Approximate values from a learned model for real and hypothetical materials (not simulated directly).

With ML-r2SCAN with HSE06's shift, we obtain for a-Ge0.25As0.48Se0.27 (remark: a learned potential made the glass; this method failed a lab check) an estimated Tauc-plot optical bandgap of 0.91 eV.
Calculations on diffusion of interstitial Ba in BaTeS3 in No. 62 (ion charge: 1, path: the easiest) with ML-HSE06 on a learned potential's paths yield a diffusion barrier of 0.51 eV.
Calculations on InMnKI4 in No. 11 with ML-r2SCAN+U+rVV10 yield a hole effective mass of 1.34 m0.
With an ML model of the study of a defect (r2SCAN, against HSE06's band edges), we obtain for In in an interstitial position in ZnBa2S3 in No. 15 (remark: further charges may be stable) an E_f(defect) at E_F = (E_V + E_C)/2 for the most favorable chemical potentials of 2.34 eV.
With ML-HSE06, we obtain for a S antisite on the Rh site in RhScSrS4 in No. 62 (remark: further charges may be stable) a (0/+) donor level above the valence band of 0.68 eV.
With ML-r2SCAN, we obtain for a crystalline AlTa electrode on a-HfO2 (remark: a learned potential made the glass; this method failed a lab check) an EWF of 3.70 eV.
With ML-HSE06 + spin-orbit coupling, we obtain for the AlAs1−xSbx (x = 0.0625)/GaAs heterojunction, coherently strained to (110)-oriented GaAs (remark: this method failed a lab check) a valence band discontinuity ΔE_v (positive if higher in AlAs0.9375Sb0.0625) of -0.40 eV.
Calculations on the Ag2CsPSe3S(100) surface in No. 40 with ML-r2SCAN yield a valence band maximum below the vacuum level of 4.62 eV.
Calculations on an I4/mmm TiAl3(001)/I41/a BaMoO4(001) Schottky contact with ML-r2SCAN+rVV10 with HSE06 band edges (remark: this method failed a lab check) yield an electron barrier height of 0.71 eV.
Calculations on FeCa5O6 in No. 12 with ML-r2SCAN+U and HSE06 yield a static dielectric constant ε_0 of 18.5.
With an ML model of a dielectric-dependent hybrid + spin-orbit coupling, we obtain for the SrHfO3/LaScO3 heterojunction, coherently strained to (001)-oriented KTa0.25Nb0.75O3 (remark: this method failed a lab check) a valence band discontinuity ΔE_v (positive if higher in SrHfO3) of -0.56 eV.
Calculations on Zn7Ti12BaO32 in No. 11 with ML-r2SCANh (remark: without LO-TO splitting) yield a top zone-centre optical mode of 836 cm^-1.
Calculations on the LaBaO(102) surface in No. 129 with ML-r2SCAN+rVV10 yield a vacuum work function of 2.47 eV.
With ML-r2SCAN+rVV10, we obtain for the (10-10) surface of CsDyS2 in R-3m (remark: 4f levels left out) a valence band maximum below the vacuum level of 4.44 eV.
Calculations on single-layer ZrS3 contacted by NiSi2(111) with ML-r2SCAN+rVV10 yield an unrelaxed separation energy per unit area of 0.37 J m⁻².
With ML-HSEsol, we obtain for CaLuScZrS6 in C2 an estimated band gap of 2.42 eV.